# Neural-network predictions for possibly hypothetical materials

Mg5TeSe4 [R3m] by ML-HSE06 hybrid DFT -> high-frequency dielectric constant 4.44
ZrGe2 (001)/GeS (100) stack by ML-r2SCAN+rVV10 with HSE06 band edges (remark: this method failed a lab check) -> Schottky barrier to the conduction band 0.83 eV